Machine-learning estimates, not calculations

Task: estimate the estimated HSE06 result for a single Li atom replacing Hf immediately neighbouring substitutional C on the O site in ferroelectric orthorhombic HfO2 (remark: shallow levels aren't counted).
Answer: -1/-2 ionization level above the VBM 3.96 eV

Q: What does ML-estimated HSE06 give for an extra H atom between lattice sites as a nearest neighbour of a single Br atom replacing As in zinc-blende AlAs?
A: The binding energy with the Fermi level at the valence band's top is -0.59 eV.

Q: What does estimated HSE06 give for the +3 state of S-site As with an adjacent S vacancy in ZnS [F-43m] (zinc-blende)?
A: The activation energy for migration is 1.63 eV.

Q: What does ML-estimated HSE06 give for a single Zn atom replacing Si immediately neighbouring Pd on the Si sublattice in diamond cubic Si [Fd-3m]?
A: The binding energy (attraction positive) for Pd_Si(+1) + Zn_Si(-1) → Pd_Si–Zn_Si(0) is 1.93 eV.

Task: estimate the surrogate HSE06 result for an interstitial Cr atom with an interstitial Cl atom as its nearest neighbour in 4H-SiC (remark: shallow levels aren't counted).
Answer: energy of the +2/+1 transition above the valence band top 1.52 eV

Task: estimate the surrogate HSE06 result for Mo on S's site next to Zn on Mo's site in bulk 2H-MoS2.
Answer: binding energy when E_F lies at mid-gap 1.57 eV

Task: estimate the ML-estimated HSE06 result for Ag substituting for Zr in the first coordination shell of Y substituting for Zr in monoclinic ZrO2 [P21/c].
Answer: pair binding energy (Ag_Zr(+1) + Y_Zr(0) → Ag_Zr–Y_Zr(+1)) 0.82 eV

Q: What does ML-r2SCAN give for the La interstitial in charge state +3 in BN (zinc-blende)?
A: The hopping barrier for long-range diffusion is 3.07 eV.

Q: What does ML-estimated HSE06 give for a vanadium interstitial paired with Si replacing Ga in wurtzite GaN (remark: shallow levels aren't counted)?
A: The trap depth E_c − E_t (+/2+) is 0.84 eV.

Q: What does ML-predicted HSE06 give for Hf at a site normally held by In adjacent to substitutional K on the In site in crystalline InGaZnO4, with Ga and Zn ordered in rows?
A: The binding energy at E_F = mid-gap is 0.84 eV.

Q: What does estimated HSE06 give for the Si_As-Fe_i pair in zinc-blende GaAs?
A: The binding energy, neutral complex from neutral partners is 1.29 eV.

Q: What does surrogate HSE06 give for a manganese interstitial beside molybdenum substituting for aluminum in wurtzite AlN (remark: shallow levels aren't counted)?
A: The E(-1/-2) − E_VBM is 5.3 eV.